formula	method	remark	formation energy [eV atom⁻¹]
amorphous ZrCoB (atomic ratio Zr:Co:B = 72:20:8)	ML-DFT (r2SCAN)	a learned potential made the glass	-0.07
amorphous GeSbS (atomic ratio Ge:Sb:S = 44:18:38)	ML-r²SCAN+rVV10	a learned potential made the glass	-0.07
amorphous Si–B–Hf–O–N (21.1 at.% Si, 13.4 at.% B, 6.1 at.% Hf, 29.7 at.% O and 29.7 at.% N)	ML-r²SCAN+rVV10	a learned potential made the glass	-1.96
amorphous Al–Si–Ti–O (16.2 at.% Al, 15.5 at.% Si, 4.3 at.% Ti and 64 at.% O)	ML-r²SCAN+rVV10	a learned potential made the glass	-3.08
amorphous Zr86Al7Y5Hf2 oxide	ML-r²SCAN+rVV10	a learned potential made the glass	-3.65
amorphous Al–Si–Hf–O–N (17.6 at.% Al, 13.4 at.% Si, 7.3 at.% Hf, 49.3 at.% O and 12.3 at.% N)	ML-r²SCAN+rVV10	a learned potential made the glass	-2.79
amorphous Ba–Si–B–O (26.2 at.% Ba, 11.2 at.% Si, 5.6 at.% B and 57 at.% O)	ML-r²SCAN+rVV10	a learned potential made the glass	-3.11
amorphous SiB0.075 (2.383 g/cm3)	ML-r²SCAN+rVV10	a learned potential made the glass	0.29
amorphous Nb–Zr–Si–Al–O (11.3 at.% Nb, 10.9 at.% Zr, 5.8 at.% Si, 4.2 at.% Al and 67.8 at.% O)	ML-r²SCAN+rVV10	a learned potential made the glass	-3.16
amorphous SiN1.381 (2.551 g/cm3)	ML-r²SCAN+rVV10	a learned potential made the glass	-0.96
amorphous Si–Zr–O–N (32.2 at.% Si, 2.4 at.% Zr, 57.5 at.% O and 7.8 at.% N)	ML-r²SCAN+rVV10	a learned potential made the glass	-2.73
amorphous GeAsSe (atomic ratio Ge:As:Se = 15:21:64)	ML-r²SCAN+rVV10	a learned potential made the glass	-0.11
amorphous WGeSe (atomic ratio W:Ge:Se = 9:11:80)	ML-r²SCAN+rVV10	a learned potential made the glass	-0.16
amorphous Hf70Te15Ti15 oxide	ML-r²SCAN+rVV10	a learned potential made the glass	-3.28
amorphous CoCaNb (atomic ratio Co:Ca:Nb = 86:11:3)	ML-DFT (r2SCAN)	a learned potential made the glass	0.12
amorphous SiN1.326 (3.016 g/cm3)	ML-r²SCAN+rVV10	a learned potential made the glass	-1.03